Na3VO2(HIO6)·5H2O in P-1, no. 2, F_O, defect formation energy minimized over growth conditions by ML-r2SCAN+rVV10 with HSE06 band edges (remark: further charges may be stable) → formation energy with the Fermi level at midgap 0.94 eV
Bi7Ta3O18 in P1, no. 1, Ti_Ta, defect formation energy minimized over growth conditions by ML-r2SCAN with HSE06 band edges (remark: further charges may be stable) → formation energy with the Fermi level at midgap -0.12 eV
BaLu2O4 in Pnma, no. 62, Lu_i, defect formation energy minimized over growth conditions by ML-r2SCAN with HSE06 band edges (remark: further charges may be stable) → formation energy with the Fermi level at midgap 2.13 eV
GdScO3 in P63cm, interstitial H by an ML model of the study of a defect (r2SCAN, against HSE06's band edges) (remark: further charges may be stable) → E_form (mid-gap Fermi level, growth conditions favoring the defect) 0.68 eV
Sr2CuGaO3S in P4/nmm, no. 129, Au_S, defect formation energy minimized over growth conditions by ML-r2SCAN with HSE06 band edges (remark: further charges may be stable) → formation energy with the Fermi level at midgap 1.83 eV
P in Cmce, Se on P's site, in the growth that favours it most by ML-r2SCAN+rVV10 with HSE06 band edges (remark: further charges may be stable) → formation energy with the Fermi level at midgap 1.36 eV
CaIn2P2 in P63/mmc, no. 194, Ge_P, defect formation energy minimized over growth conditions by ML-r2SCAN with HSE06 band edges (remark: further charges may be stable) → formation energy with the Fermi level at midgap -0.09 eV
lead titanate in P4mm, no. 99, Be_Ti, defect formation energy minimized over growth conditions by ML-r2SCAN with HSE06 band edges (remark: further charges may be stable) → formation energy with the Fermi level at midgap 0.31 eV
GaIn2Sb3 in Cc, Sb on In's site, in the growth that favours it most by ML-r2SCAN+rVV10 with HSE06 band edges (remark: further charges may be stable) → formation energy with the Fermi level at midgap 1.21 eV
MgTiN2 in I41/amd, no. 141, Ni_Ti, defect formation energy minimized over growth conditions by ML-r2SCAN with HSE06 band edges (remark: further charges may be stable) → formation energy with the Fermi level at midgap 2.38 eV
lapieite (CuNiSbS3), Mg_Cu, defect formation energy minimized over growth conditions by ML-r2SCAN with HSE06 band edges (remark: further charges may be stable) → formation energy with the Fermi level at midgap 0.67 eV
Ba2Y2CuPtO8 in Pnma, no. 62, F_O, defect formation energy minimized over growth conditions by ML-r2SCAN+rVV10 with HSE06 band edges (remark: further charges may be stable) → formation energy with the Fermi level at midgap 1.24 eV
Ag2HgSnTe2Se2 in C2, no. 5, Sb_Sn, defect formation energy minimized over growth conditions by ML-r2SCAN+rVV10 with HSE06 band edges (remark: further charges may be stable) → formation energy with the Fermi level at midgap 0.50 eV
ferroelectric sodium nitrite, Vac_N, defect formation energy minimized over growth conditions by ML-r2SCAN with HSE06 band edges (remark: further charges may be stable) → formation energy with the Fermi level at midgap 1.69 eV
Cd3BPb4O3F11 in Pnma, no. 62, Vac_F, defect formation energy minimized over growth conditions by ML-r2SCAN with HSE06 band edges (remark: further charges may be stable) → formation energy with the Fermi level at midgap 0.25 eV
Mg2SnGeAs4 in I-4, no. 82, Ge_Sn, defect formation energy minimized over growth conditions by ML-r2SCAN with HSE06 band edges (remark: further charges may be stable) → formation energy with the Fermi level at midgap 0.04 eV
Cu3In2GaSe6 in C2, no. 5, La_Cu by an ML model of the study of a defect (r2SCAN, against HSE06's band edges) (remark: further charges may be stable) → E_form (mid-gap Fermi level, growth conditions favoring the defect) 2.16 eV
Zn3CoPt3W2O17 in P2/m, no. 10, F_i by an ML model of the study of a defect (r2SCAN, against HSE06's band edges) (remark: further charges may be stable) → E_form (mid-gap Fermi level, growth conditions favoring the defect) 2.53 eV
Cd2SnSiP4 in I-4, B on Si's site by an ML model of the study of a defect (r2SCAN, against HSE06's band edges, with one trapped carrier's self-interaction removed) (remark: further charges may be stable) → E_form (mid-gap Fermi level, growth conditions favoring the defect) 1.21 eV
Na2BePdS4 in I-42m, no. 121, Yb_Na by an ML model of the study of a defect (r2SCAN, against HSE06's band edges) (remark: further charges may be stable) → E_form (mid-gap Fermi level, growth conditions favoring the defect) 0.34 eV
magnesium orthotellurate in R-3, no. 148, Ni_Mg, defect formation energy minimized over growth conditions by ML-r2SCAN with HSE06 band edges (remark: further charges may be stable) → formation energy with the Fermi level at midgap 0.36 eV
Ca5Si2N6 in C2/m, no. 12, Vac_N, defect formation energy minimized over growth conditions by ML-r2SCAN with HSE06 band edges (remark: further charges may be stable) → formation energy with the Fermi level at midgap 0.77 eV
Al2SnO5 in Cmcm, interstitial V by an ML model of the study of a defect (r2SCAN, against HSE06's band edges) (remark: further charges may be stable) → E_form (mid-gap Fermi level, growth conditions favoring the defect) 0.66 eV
Al3SbTe3 in R3m, Sb on Al's site, in the growth that favours it most by ML-r2SCAN+rVV10 with HSE06 band edges (remark: further charges may be stable) → formation energy with the Fermi level at midgap 1.49 eV
double perovskite Sr2DyNbO6, Li_Sr, defect formation energy minimized over growth conditions by ML-r2SCAN with HSE06 band edges (remark: further charges may be stable) → formation energy with the Fermi level at midgap 0.78 eV
ordered W0.5Mo0.5S2 in Cmm2, no. 35, Vac_Mo, defect formation energy minimized over growth conditions by ML-r2SCAN+rVV10 with HSE06 band edges (remark: further charges may be stable) → formation energy with the Fermi level at midgap 3.73 eV
AsSe2 in C2, interstitial H, in the growth that favours it most by ML-r2SCAN+rVV10 with HSE06 band edges (remark: further charges may be stable) → formation energy with the Fermi level at midgap 1.38 eV
magnesium sulfide in R3m, no. 160, C_S, defect formation energy minimized over growth conditions by ML-r2SCAN with HSE06 band edges (remark: further charges may be stable) → formation energy with the Fermi level at midgap 3.86 eV
Ag2SnTeSe2 in Cmc21, no. 36, Ca_Ag, defect formation energy minimized over growth conditions by ML-r2SCAN+rVV10 with HSE06 band edges (remark: further charges may be stable) → formation energy with the Fermi level at midgap 0.83 eV
Ca3MnO4 in P4/mmm, no. 123, Vac_Mn, defect formation energy minimized over growth conditions by ML-r2SCAN with HSE06 band edges (remark: further charges may be stable) → formation energy with the Fermi level at midgap -0.47 eV
TlAgSe in Pnma, no. 62, Se_Tl, defect formation energy minimized over growth conditions by ML-r2SCAN+rVV10 with HSE06 band edges (remark: further charges may be stable) → formation energy with the Fermi level at midgap 1.15 eV
Cu2HgSiTe3S in Cm, no. 8, B_i by an ML model of the study of a defect (r2SCAN+rVV10, against HSE06's band edges) (remark: further charges may be stable) → E_form (mid-gap Fermi level, growth conditions favoring the defect) 3.09 eV